At the ML-HSE06 level, monoclinic TiV$_{2}$S$_{4}$ (space group C2/m) shows a predicted band gap of 0.68 eV.

At the ML-r²SCAN level, a neutral sulfur-site vacancy (V$_{\mathrm{S}}$) in orthorhombic Pd$_{7}$S$_{4}$ (space group P2$_{1}$2$_{1}$2) (at the S-rich extreme) shows an energy of formation of 2.06 eV.

According to ML-r2SCAN+D3, melt-quenched amorphous Sb$_{31}$Te$_{69}$ (at.%) (remark: a learned potential made the glass) has a formation energy per atom (ΔE$_{f}$) of 0.02 eV/atom.

According to ML-r²SCAN, Ta alloyed with Na (T = 850 K) has a free energy of solute segregation to grain boundaries of -0.99 eV.